| crystal | symmetry | case | method | remark | result |
|---|---|---|---|---|---|
| (100)-oriented As1 Mg2 Pd8 surface | Immm | - | ML-r2SCAN meta-GGA | - | work function 4.6 eV |
| Li2CdTe | Fm-3m | - | ML-r²SCAN+rVV10 | - | bulk elastic modulus 32 GPa |
| (100)-oriented Cs1 La1 Mo2 O8 surface | P2/c | from the bulk band edges | ML-HSE06 hybrid DFT | - | VBM depth below vacuum 6.3 eV |
| Ag1 S2 Te1 | Pmn21 | - | ML-r²SCAN+rVV10 | - | estimated energy band gap 0.0 eV |
| Fe1 Hf1 In1 Pt1 | F-43m | - | ML-r2SCAN meta-GGA | - | shear elastic modulus 61 GPa |
| (111)-oriented Co3 Fe1 Ti3 surface | Cc | - | ML-r2SCAN meta-GGA | - | work function 3.8 eV |
| monolayer PtS2 on Ca2N | - | - | ML-r²SCAN+rVV10 with HSE06 band edges | this method failed a lab check | n-SBH 0.9 eV |
| Na5 O6 U1 | C2/m | neutral O monovacancy, μ_O at the O-rich limit | ML-r2SCAN meta-GGA | - | E_f 3.4 eV |
| Cs2 Mg2 Pd1 | Immm | - | ML-r2SCAN meta-GGA | - | estimated energy band gap 0.0 eV |
| SrZr4N6 | Cmcm | - | ML-r2SCAN meta-GGA | - | hole mass 1.5 m_e |
| C16H14O2 | P-4 | - | ML-HSE06 hybrid DFT | - | estimated energy band gap 4.0 eV |
| c-BN (110) with a LaIr5 overlayer | - | - | ML-r2SCAN meta-GGA | - | areal energy density of the interface 3.1 J m-2 |